monoclinic AlNbO₄ (110) with an orthorhombic CaCl₂ (110) overlayer
functional: ML-r²SCAN+rVV10 with HSE06 band edges
hole barrier from CaCl₂ into AlNbO₄: 0.30 eV

tetragonal BaTiO₃ (110) with a hexagonal WS₂ (0001) overlayer
functional: ML-r²SCAN+rVV10 with HSE06 band edges
hole barrier from WS₂ into BaTiO₃: 1.64 eV

cubic CdSe (110) with a tetragonal AlInP₂ (100) [zincblende (110)] overlayer
functional: ML-r²SCAN+rVV10 with HSE06 band edges
hole barrier from AlInP₂ into CdSe: 0.43 eV

tetragonal ThOS (001) with an orthorhombic CaZrO₃ (010) overlayer
functional: ML-r²SCAN+rVV10 with HSE06 band edges
hole barrier from CaZrO₃ into ThOS: -1.04 eV